Task: estimate the ML-r2SCAN+rVV10 with HSE06 band edges result for Fm-3m CoSi2(110) on Fm-3m LaP(100) (remark: this method failed a lab check).
Answer: electron barrier -0.4 eV

Task: estimate the ML-DFT-r2SCAN result for HfSi on an a-HfSiO4 substrate (remark: a learned potential made the glass).
Answer: unrelaxed work of separation 1.6 J/m²

Task: estimate the ML-DFT-r2SCAN result for a neutral oxygen vacancy in Ni4Fe3ScTi8O24 [R3] (oxygen chemical potential at its upper limit).
Answer: formation energy 5.2 eV

Q: What does ML-DFT-r2SCAN give for Si0.84Y0.16OxNy glass (N/(N+O) = 0.4) (remark: a learned potential made the glass)?
A: The predicted gap with tail states is 3.5 eV.

Task: estimate the ML-DFT-r2SCAN result for Co in dilute solid solution in Ru [P63/mmc].
Answer: heat of solution from its element 0.6 eV

Task: estimate the ML-r2SCAN+rVV10 result for Ba3La3Si2Ge4Au6 [P-6].
Answer: shear modulus 32 GPa

Q: What does ML-DFT-r2SCAN give for the Ba4BiO6(0001) surface [R-3c]?
A: The work function is 2.4 eV.

Q: What does ML-DFT-r2SCAN give for FeGe2 [P6222]?
A: The mean linear thermal expansion at 300 K is 16 ppm/K.

Task: estimate the ML-DFT-r2SCAN result for the Bi_Nb + Nb_Bi antisite pair in BiNb3O9 [P21/m] (charge: 0).
Answer: energy to exchange two nearby atoms 2.4 eV

Q: What does ML-r2SCAN+rVV10 give for the La3GaSe6(100) surface [Cmc21]?
A: The surface energy is 0.7 J/m2.

Task: estimate the ML-r2SCAN+rVV10 result for Mg(0001)/monolayer h-BN.
Answer: unrelaxed work of separation 0.2 J/m²

Q: What does ML-r2SCAN+D3 give for As7Sb13Se80 glass (remark: a learned potential made the glass)?
A: The predicted gap without tail states is 1.3 eV.

Q: What does ML-HSE06 + spin-orbit coupling give for the Al0.125Ga0.875As0.375P0.625/Al0.25In0.75P heterojunction on InP(001) (remark: this method failed a lab check)?
A: The electron barrier from the first layer into the second is 0.2 eV.

Task: estimate the ML-r2SCAN+rVV10 result for LiScPb [F-43m] (temperature: 300).
Answer: mean lattice thermal conductivity with one isotope of each element at 300 K by the Boltzmann equation in r2SCAN 11 W/(m K)

Task: estimate the ML model of an optimally tuned hybrid with spin-orbit coupling result for CdBeO2 [Pna21].
Answer: predicted band gap 3.7 eV

Q: What does ML-r2SCAN, quasi-harmonic to first order give for HfSi [Pnma]?
A: The mean linear thermal expansion at 300 K by r2SCAN is 7 10⁻⁶/K.

Task: estimate the ML-DD-RSH-CAM result for a chlorine substitutional on oxygen in Sr3(PO4)2 [R-3m] (remark: further charges may be stable).
Answer: transition level above valence band (+1/0) 6.5 eV

Task: estimate the ML-DFT-HSE06 result for Rb2NiPd2S4 [Fmmm].
Answer: predicted band gap 2.1 eV

Task: estimate the ML-r2SCAN+rVV10 with HSE06 band edges result for Zr(0001)/monolayer BiOBr (remark: this method failed a lab check).
Answer: electron barrier -0.6 eV

Task: estimate the ML-HSE06 + spin-orbit coupling result for the Al0.5In0.5Sb/AlSb heterojunction on GaSb(001) (remark: this method failed a lab check).
Answer: hole barrier from the first layer into the second 0.4 eV

Q: What does ML-DFT-r2SCAN give for Lu3Ca on amorphous SiO2 (remark: a learned potential made the glass)?
A: The unrelaxed work of separation is 3.4 J/m².

Task: estimate the ML-r2SCAN with HSE06's shift result for Ti0.92Si0.08OxNy glass (N/(N+O) = 0.48) (remark: a learned potential made the glass; this method failed a lab check).
Answer: predicted Tauc gap 2.9 eV

Task: estimate the ML-DFT-PBEsol result for the MgRu2Ag(331) surface [Fm-3m].
Answer: work function 4.2 eV

Task: estimate the ML-r2SCAN+rVV10 result for As28Si12Te60 glass (remark: a learned potential made the glass).
Answer: density 5.0 g/cm³